Machine-learning estimates, not calculations

formula	theory	remark	result
cubic Co(100) deposited on orthorhombic HfGe<sub>2</sub>(001)	ML-r2SCAN+rVV10	-	work of separation (WoS) 3.7 J/m²
Sc(0001)/ZrSi(111) interface	ML-r2SCAN+rVV10	this method has passed no lab check, and failed one on pairs that react	interfacial cleavage energy 3 J/m²
Pnnm CuSe2(010) on P-6m2 GaSe(0001)	ML-r2SCAN+rVV10	this method failed a lab check: work of separation	work of separation (WoS) 0.2 J/m²
R-3m Ba2PCl(01-12) on P63/mmc MoS2(0001)	ML-r2SCAN+rVV10	-	work of separation (WoS) 0.4 J/m²
cubic Si(111) deposited on cubic Li<sub>3</sub>Sb(100)	ML-r2SCAN+rVV10	-	work of separation (WoS) 1.8 J/m²
hexagonal CdS(0001)A deposited on cubic LiI(111)	ML-r2SCAN+rVV10	-	work of separation (WoS) 0.9 J/m²
cubic Cs<sub>2</sub>PbCl<sub>6</sub>(100) deposited on cubic RbCl(100)	ML-r2SCAN+rVV10	-	work of separation (WoS) 0.1 J/m²
cubic BaNbO<sub>3</sub>(111) deposited on rhombohedral B(10-11)	ML-r2SCAN+rVV10	this method failed a lab check: work of separation	work of separation (WoS) 3.4 J/m²
cubic Ag(111) deposited on triclinic Mg<sub>2</sub>V<sub>2</sub>O<sub>7</sub>(001)	ML-r2SCAN+rVV10	this method failed a lab check: work of separation	work of separation (WoS) 0.6 J/m²
cubic V<sub>3</sub>Ge(110) deposited on cubic Rb<sub>2</sub>S(110)	ML-r2SCAN+rVV10	this method failed a lab check: work of separation	work of separation (WoS) 1.1 J/m²
cubic FeNi<sub>3</sub>(110) deposited on rhombohedral RbYS<sub>2</sub>(10-14)	ML-r2SCAN+rVV10	this method failed a lab check: work of separation	work of separation (WoS) 1.1 J/m²
cubic YAg(110) deposited on tetragonal Hf<sub>2</sub>Si(101)	ML-r2SCAN+rVV10	-	work of separation (WoS) 2.6 J/m²
tetragonal In(110) deposited on cubic Fe<sub>3</sub>O<sub>4</sub>(110)	ML-r2SCAN+rVV10	-	work of separation (WoS) 1 J/m²
tetragonal NbBO<sub>4</sub>(100) deposited on tetragonal ZnSiAs<sub>2</sub>(101)	ML-r2SCAN+rVV10	-	work of separation (WoS) 0.7 J/m²
hexagonal TiSe(10-10) deposited on tetragonal V<sub>5</sub>Si<sub>3</sub>(100)	ML-r2SCAN+rVV10	-	work of separation (WoS) 2.7 J/m²
tetragonal MnF<sub>2</sub>(100) deposited on cubic InSb(110)	ML-r2SCAN+rVV10	-	work of separation (WoS) 0.5 J/m²
Pca21 ZrO2(100) on Pnma TlAgTe(100)	ML-r2SCAN+rVV10	-	work of separation (WoS) 0.5 J/m²
F-43m CdS(110) on Imma Zn2SnO4(010) [spinel (110)]	ML-r2SCAN+rVV10	-	work of separation (WoS) 1.4 J/m²
tetragonal NbRu(111) deposited on rhombohedral PtCoO<sub>2</sub>(01-12)	ML-r2SCAN+rVV10	-	work of separation (WoS) 3.3 J/m²
cubic CoSi<sub>2</sub>(111) deposited on cubic LuS(100)	ML-r2SCAN+rVV10	-	work of separation (WoS) 2 J/m²
P63/mmc LaSeF(10-10) on I-42d AgGaSe2(110)	ML-r2SCAN+rVV10	-	work of separation (WoS) 0.5 J/m²
tetragonal AgAlSe<sub>2</sub>(110) deposited on tetragonal TaBO<sub>4</sub>(110)	ML-r2SCAN+rVV10	-	work of separation (WoS) 0.9 J/m²
cubic MgAu(111) deposited on cubic Na(100)	ML-r2SCAN+rVV10	-	work of separation (WoS) 1.4 J/m²
tetragonal MoO<sub>2</sub>(100) deposited on cubic PdCu<sub>3</sub>(100)	ML-r2SCAN+rVV10	-	work of separation (WoS) 1.3 J/m²